Approximate values from a learned model for known or invented materials.

Compound; Symmetry; Functional; Long-wavelength refractive-index anisotropy
FeIr(BO3)2; R-3, rhombohedral; ML-r2SCAN+U shifted to the HSE06 gap; 0.100